Estimated by a model fitted to DFT

With ML-predicted HSE06, we obtain for the nearest-neighbour pair of the Li_Zn substitutional defect and Si at a site normally held by O in crystalline InGaZnO4, with Ga and Zn ordered in rows (remark: shallow levels aren't counted) a transition level above valence band (+3/+1) of 2 eV.
Calculations on N at a site normally held by O directly beside Ge occupying one La site in hexagonal La2O3 with ML-estimated HSE06 (remark: shallow levels aren't counted) yield a thermodynamic 0/-2 level above the valence band of 3.63 eV.
With ML-estimated HSE06, we obtain for substitutional I on the As site directly beside Si occupying one Ga site in zinc-blende GaAs (remark: shallow levels aren't counted) a transition level above valence band (+1/-1) of 1.31 eV.
Calculations on Na substituting for Zr paired with a single Ta atom replacing Hf at nearest-neighbour distance in Hf0.5Zr0.5O2 in hafnia's polar orthorhombic form, with Hf and Zr in alternate (001) planes with ML-estimated HSE06 (remark: shallow levels aren't counted) yield a thermodynamic -2/-3 level above the valence band of 5.14 eV.
Calculations on N at an interstitial site immediately neighbouring C at a site normally held by O in rutile TiO2 with surrogate HSE06 (remark: shallow levels aren't counted) yield a transition level above valence band (-1/-3) of 3.14 eV.
With estimated HSE06, we obtain for Zr substituting for In paired with a C interstitial in zinc-blende InP in F-43m (remark: shallow levels aren't counted) a +3/+2 level relative to the VBM of 0.14 eV.
With surrogate HSE06, we obtain for a single Si atom replacing O in the first coordination shell of C at a site normally held by Al in α-Al2O3 (remark: shallow levels aren't counted) a transition level above valence band (+5/+3) of 1.99 eV.
Calculations on one Mo atom in place of a host Hf atom and Si substituting for Hf side by side in monoclinic HfO2 with estimated HSE06 (remark: shallow levels aren't counted) yield an energy of the -1/-2 transition above the valence band top of 4.85 eV.
Calculations on a substitutional vanadium impurity at the germanium site neighboring a substitutional zinc impurity at the germanium site in zinc-blende SiGe (an ordered alloy) with ML-estimated HSE06 (remark: shallow levels aren't counted) yield a (-/3-) charge transition level above the VBM of 1.09 eV.
With estimated HSE06, we obtain for the V_Si defect in the first coordination shell of Ga at a site normally held by Si in β-Si3N4 in P63/m (remark: shallow levels aren't counted) a thermodynamic -4/-5 level above the valence band of 3.94 eV.
With ML-estimated HSE06, we obtain for the nearest-neighbour configuration of one Li atom in an interstitial position and a single C atom replacing Si in α-quartz SiO2 in P3221 (remark: shallow levels aren't counted) a transition level above valence band (-1/-2) of 7.55 eV.
With ML-predicted HSE06, we obtain for aluminum replacing a scandium atom paired with indium replacing a scandium atom in cubic Sc2O3 in Ia-3 (remark: shallow levels aren't counted) a ε(+1/0) − E_V of 0.52 eV.